# Values estimated by a neural network for real and hypothetical materials (not calculations)

Ag10 B14 Br2 O25 (F23) was studied in ML-DFT-r2SCAN, where its longitudinal g<sub>max</sub> equals 11 mV m/N.
Within ML-DFT-r2SCAN, Ga3 Li5 Lu2 S10 (P1) is found to have a longitudinal g<sub>max</sub> of 39 mV m/N.
Ba2CaAs2 (Cmc21) was studied in ML-r2SCAN+rVV10 and r2SCAN, where its longitudinal g<sub>max</sub> equals 62 mV m/N.
Within ML-DFT-r2SCAN, Sr4SbPO (I4mm) is found to have a longitudinal g<sub>max</sub> of 56 mV m/N.
Within ML-DFT-r2SCAN, CuInAl4Se8 (C2) is found to have a longitudinal g<sub>max</sub> of 33 mV m/N.
Ba2VO(PO4)2F (P21) was studied in ML-DFT-r2SCAN, where its longitudinal g<sub>max</sub> equals 21 mV m/N.
Within ML-DFT-r2SCAN, SrMg3GeN4 (Cm) is found to have a longitudinal g<sub>max</sub> of 57 mV m/N.
Ba2 Cu1 O6 Te1 (P1) was studied in ML-r2SCAN+U and HSE06, where its longitudinal g<sub>max</sub> equals 84 mV m/N.
Within ML-r2SCAN+rVV10 and r2SCAN, O1 S1 (P1) is found to have a longitudinal g<sub>max</sub> of 250 mV m/N.
MgZnTe2 (Amm2) was studied in ML-r2SCAN+rVV10 and r2SCAN, where its longitudinal g<sub>max</sub> equals 24 mV m/N.
NaLaPO4F (Cc) was studied in ML-DFT-r2SCAN, where its longitudinal g<sub>max</sub> equals 58 mV m/N.
Within ML-r2SCAN+rVV10 and r2SCAN, TeSe20S3 (C2) is found to have a longitudinal g<sub>max</sub> of 216 mV m/N.
Within ML-r2SCAN+rVV10 and r2SCAN, As2 Mg1 Sn1 (I-42d) is found to have a longitudinal g<sub>max</sub> of 10 mV m/N.
CaGaON (Pca21) was studied in ML-DFT-r2SCAN, where its longitudinal g<sub>max</sub> equals 83 mV m/N.
RbBi(OCN)4 (P21212) was studied in ML-DFT-r2SCAN, where its longitudinal g<sub>max</sub> equals 28 mV m/N.
Hf7 O16 V1 (P1) was studied in ML-r2SCAN+U and HSE06, where its longitudinal g<sub>max</sub> equals 24 mV m/N.
Ga2 S6 Sr3 (R3) was studied in ML-DFT-r2SCAN, where its longitudinal g<sub>max</sub> equals 102 mV m/N.
Within ML-r2SCAN+U and HSE06, La6PrNdFe8O24 (Pm) is found to have a longitudinal g<sub>max</sub> of 10 mV m/N.
Within ML-DFT-r2SCAN, As4 C4 In1 Rb1 S4 (P2<sub>1</sub>2<sub>1</sub>2) is found to have a longitudinal g<sub>max</sub> of 26 mV m/N.
Within ML-r2SCAN+rVV10 and r2SCAN, ordered Ga<sub>0.5</sub>Al<sub>0.5</sub>Te (R3m) is found to have a longitudinal g<sub>max</sub> of 30 mV m/N.
Within ML-r2SCAN+U and HSE06, As1 Mg2 O6 W1 (P1) is found to have a longitudinal g<sub>max</sub> of 82 mV m/N.
RbZn2(BO3)Cl2 (R32) was studied in ML-DFT-r2SCAN, where its longitudinal g<sub>max</sub> equals 61 mV m/N.
SrBa2MoN4 (Pmn21) was studied in ML-DFT-r2SCAN, where its longitudinal g<sub>max</sub> equals 252 mV m/N.
Ba4In6O13 (Iba2) was studied in ML-DFT-r2SCAN, where its longitudinal g<sub>max</sub> equals 29 mV m/N.
Within ML-DFT-r2SCAN, Ca2 Ni1 O7 Si2 (P-42<sub>1</sub>m) is found to have a longitudinal g<sub>max</sub> of 20 mV m/N.
Within ML-r2SCAN+U and HSE06, Cu1 Mo1 Ni2 O6 (C222<sub>1</sub>) is found to have a longitudinal g<sub>max</sub> of 10 mV m/N.
As1 Ba3 Sb2 (P-62m) was studied in ML-r2SCAN+rVV10 and r2SCAN, where its longitudinal g<sub>max</sub> equals 13 mV m/N.
Ag1 Sc1 Te2 (P2<sub>1</sub>2<sub>1</sub>2<sub>1</sub>) was studied in ML-DFT-r2SCAN, where its longitudinal g<sub>max</sub> equals 12 mV m/N.
Within ML-DFT-r2SCAN, Al4 Au1 In1 Se8 (C2) is found to have a longitudinal g<sub>max</sub> of 56 mV m/N.
B12 Ca1 H22 O14 (C2) was studied in ML-r2SCAN+rVV10 and r2SCAN, where its longitudinal g<sub>max</sub> equals 134 mV m/N.
Within ML-r2SCAN+rVV10 and r2SCAN, La3GaSe6 (Cmc21) is found to have a longitudinal g<sub>max</sub> of 11 mV m/N.
In2 Mo6 Se7 (R3) was studied in ML-DFT-r2SCAN, where its longitudinal g<sub>max</sub> equals 77 mV m/N.